Read every value below as a machine-learned estimate of what the stated method would give, not as a calculation or measurement. Some random noise has been added.

For the interfacial work of separation of Be(0001) on YB2(10-11) with manganese at a dose of 6.3e14 cm^-2 between them (remark: this method has passed no lab check, and failed one on pairs that react), ML-predicted r2SCAN+rVV10 yields 3.4 J m⁻².
As for Hf(0001) on LiCl(001) with 0.27 ML of sulfur between them (remark: this method failed a lab check: a work of adhesion's change between two substrates), the relaxed work of separation (cost per unit area of detaching the film, with the impurity on the more favourable face) with ML-predicted r2SCAN+rVV10 comes out at 0.3 J m⁻².
The ML-predicted r2SCAN+rVV10 relaxed adhesion energy (work per area to split the interface, minimized over which surface keeps the impurity) for Ag(001) bonded to HfC(001) with 0.62 ML of fluorine in between (remark: this method has passed no lab check, and failed one on pairs that react) is 1.52 J m⁻².
For Ta-terminated Ta2B(001) coated with Ag(001), with 13.5 chromium atoms per square nanometre at the boundary (remark: this method has passed no lab check, and failed one on pairs that react), the ML-predicted r2SCAN+rVV10 work of separation is about 3.5 J m⁻².
The ML-predicted r2SCAN+rVV10 value of the work of separation (relaxed separated slabs minus the joined interface, per unit area, with the impurity on its preferred side) for Cu(111) on B-terminated NbB2(0001) with oxygen at a coverage of 1/2 ML trapped beneath the film (remark: this method has passed no lab check, and failed one on pairs that react) is 1.3 J m⁻².
For reference, the ML-predicted r2SCAN meta-GGA interfacial work of separation (both surfaces relaxed, impurity retained by the one that binds it more strongly) for Sr(111) bonded to N-terminated Ta2N(-12-11) with 0.29 ML of carbon in between (remark: not checked against measurements) is about 1.75 J m⁻².
Next is the Ir(111)/MoB2(10-14) interface after the addition of 1.1e15 aluminum atoms per square centimetre (remark: this method has passed no lab check, and failed one on pairs that react), where ML-predicted r2SCAN+rVV10 puts the relaxed separation work at 3.31 J m⁻².
In ML-predicted r2SCAN+rVV10, the interfacial work of separation (both surfaces relaxed, impurity retained by the one that binds it more strongly) associated with Al3Sc(111) on C49-type TiSi2(111) with nitrogen at a coverage of 0.19 ML between them (remark: this method has passed no lab check, and failed one on pairs that react) is 2.07 J m⁻².
Going by ML-predicted r2SCAN+rVV10, the relaxed separation work for the Cu3Au(111)/CaF2(111) boundary decorated with a sheet density of 1.1e15 sulfur atoms per cm² (remark: this method failed a lab check: a work of adhesion's change between two substrates) should be about 0.4 J m⁻².
The entry for baddeleyite-type ZrO2(111) covered first with a sheet density of 1.3e15 boron atoms per cm² and then with Pd(111) (remark: not checked against measurements) records the ML-predicted r2SCAN meta-GGA relaxed work of separation (cost per unit area of detaching the film, with the impurity on the more favourable face) as 1.3 J m⁻².
The value we adopt for the ML-predicted r2SCAN+rVV10 film-substrate work of separation (including relaxation, with the impurity remaining on the surface where it is more stable) of the Pd(111)/RuO2(100) stack with boron at a dose of 1.4e15 cm^-2 between the layers (remark: this method has passed no lab check, and failed one on pairs that react) is about 3.3 J m⁻².
The relaxed work of separation (cost per unit area of detaching the film, with the impurity on the more favourable face) obtained with ML-predicted r2SCAN meta-GGA for the Pd(111)/IrO2(110) boundary decorated with chlorine impurities at 1.1e15 cm⁻² (remark: not checked against measurements) is 1.3 J m⁻².
For an overlayer of In(101) on NiSi(011) with phosphorus at 1/3 monolayer coverage at the buried interface (remark: not checked against measurements), we find the ML-predicted r2SCAN meta-GGA work of separation (relaxed separated slabs minus the joined interface, per unit area, with the impurity on its preferred side) to be about 1.3 J m⁻².
Our ML-predicted r2SCAN meta-GGA estimate of the relaxed separation work (lower of the values for leaving the impurity on the film or on the substrate) for the RuAl(110)/YF3(001) interface after the addition of 0.14 ML of oxygen (remark: not checked against measurements) is 0.5 J m⁻².
Applied to PdCoO2(01-12) covered first with a sheet density of 4.4e14 sulfur atoms per cm² and then with Os(0001) (remark: not checked against measurements), ML-predicted r2SCAN meta-GGA gives the relaxed work of separation (impurity left on the energetically preferred surface) as about 0.4 J m⁻².
Our ML-predicted r2SCAN+rVV10 estimate of the impurity-modified work of separation for Ta(110) bonded to Ta2O5(100) with manganese at a dose of 7.5e14 cm^-2 in between (remark: this method failed a lab check: a work of adhesion's change between two substrates) is 2.5 J m⁻².
We report the ML-predicted r2SCAN+rVV10 relaxed work of separation for Sn(100) in contact with TaSi2(10-11) across an interface containing boron at 1.25 monolayer coverage (remark: this method has passed no lab check, and failed one on pairs that react) as 0.87 J m⁻².
